Machine-learning estimates, not calculations

When cubic CdS(110) covered by tetragonal CdSnP$_{2}$(110) is calculated with ML-estimated r2SCAN+rVV10, the work of separation is 1.3 J m⁻².
When trigonal CaZn$_{2}$P$_{2}$(0001) covered by fcc Ag(100) is calculated with ML-estimated r2SCAN+rVV10 (remark: this method failed a lab check: work of separation), the work of separation is 1.25 J m⁻².
We ran ML-estimated r2SCAN+rVV10 on Im-3m Fe(111) on P21/m MoTe2(001) and found that its work of separation is 1.52 J m⁻².
We ran ML-estimated r2SCAN+rVV10 on tetragonal TiAl(110) covered by FeB-type ZrGe(001) and found that its work of separation is 2.76 J m⁻².